Machine-learning estimates, not calculations

estimated HSE06 gives a single As atom replacing O as a nearest neighbour of the Fe interstitial in bixbyite In2O3 (space group Ia-3) (remark: shallow levels aren't counted) a transition level for +7/+5 relative to the VBM of 0.59 eV. ML-estimated r2SCAN gives interstitial Fe, q = +3 in bixbyite Sc2O3 a migration barrier of 1.55 eV. ML-estimated r2SCAN gives interstitial Cr diffusion in YF3 (space group Pnma) (orthorhombic, charge +2) a migration energy of 1.61 eV. estimated r2SCAN predicts that mobile interstitial W with charge +3 in tetragonal ZrO2 has a rate-limiting migration barrier of 2.38 eV. ML-predicted r2SCAN gives interstitial C diffusion in GaP (space group F-43m) (zinc-blende, charge -1) a kinetic barrier to long-range diffusion of 0.99 eV. ML-estimated HSE06 predicts that the Br_O-C_O complex in B4 ZnO has an energy released by the reaction Br_O(+1) + C_O(0) → Br_O–C_O(+1) of 0.37 eV. ML-estimated HSE06 gives the nearest-neighbour configuration of substitutional Be on the Hf site and the F_O substitutional defect in HfSiO4 (space group I41/amd) (remark: shallow levels aren't counted) a transition level above valence band (-1/-3) of 6.46 eV. ML-HSE06 predicts that the Fe_Si-Cu_i pair in α-quartz SiO2 has an energy gain upon Fe_Si(-1) + Cu_i(+1) → Fe_Si–Cu_i(0) of 1.55 eV. estimated r2SCAN predicts that the +2 state of the Ca_Si-V_Si pair in 3C-SiC has an activation energy for migration of 4.81 eV. surrogate HSE06 gives the As vacancy and the Ta_Ga substitutional defect on neighbouring sites in zinc-blende GaAs a complex binding energy with E_F at mid-gap of 1.08 eV. ML-HSE06 predicts that the Mg-on-Al substitution with the Sn-on-Al substitution as its nearest neighbour in corundum (Al2O3) has a binding energy evaluated at mid-gap of 0.57 eV. ML-estimated HSE06 gives B in place of one Hf atom next to a Fe atom at an interstitial site in monoclinic HfO2 (space group P21/c) (remark: shallow levels aren't counted) a (+4/+3) level measured from the valence band maximum of 0.15 eV. ML-r2SCAN predicts that the -3 state of Y on B moving with a neighbouring V_B in BN (zinc-blende) has a diffusion barrier of 3.74 eV. ML-HSE06 gives the Al_Sn-Be_Sn complex in rutile SnO2 (space group P42/mnm) a binding energy of the pair in charge state -1 of 0.64 eV. surrogate HSE06 gives Sc at a site normally held by In next to Ti at a site normally held by In in zinc-blende InP (remark: shallow levels aren't counted) a +1/0 charge-state transition energy above the VBM of 1.04 eV. surrogate HSE06 gives the first-neighbour pair formed by a single Sb atom replacing W and a single C interstitial in bulk 2H-WS2 (remark: shallow levels aren't counted) a transition level for +1/0 relative to the VBM of 0.97 eV. ML-estimated r2SCAN gives migration of interstitial B in C (space group Fd-3m) (diamond-cubic, charge +3) a kinetic barrier to long-range diffusion of 1.26 eV. ML-r2SCAN predicts that vacancy-assisted Mg on Ti sites (with V_Ti) in TiSi2 (C54) has a diffusion barrier of 3.93 eV. ML-predicted r2SCAN gives interstitially diffusing Hf in charge state 0 in zinc-blende GaSb a kinetic barrier to long-range diffusion of 1.42 eV. ML-predicted HSE06 predicts that Hf on In's site next to In on O's site in crystalline InGaZnO4, with Ga and Zn ordered in rows (remark: shallow levels aren't counted) has a position of the +6/+4 level above the VBM of 0.72 eV. ML-HSE06 predicts that interstitial Cr next to interstitial Cu in hexagonal La2O3 (space group P-3m1) (remark: shallow levels aren't counted) has a position of the +5/+4 level above the VBM of 1.52 eV. surrogate HSE06 predicts that Li on Ga's site next to interstitial N in wurtzite GaN (remark: shallow levels aren't counted) has a thermodynamic charge transition level (+1/0) from the valence band of 1.39 eV. estimated HSE06 predicts that a complex of Be substituting for Al and a Zr atom occupying a La site in rhombohedral LaAlO3 (remark: shallow levels aren't counted) has a transition level above valence band (0/-1) of 4.92 eV. estimated HSE06 gives the first-neighbour pair formed by the Pd_Ge substitutional defect and one C atom in place of a host Si atom in zinc-blende SiGe (an ordered alloy) a binding energy for E_F pinned at mid-gap of 0.46 eV.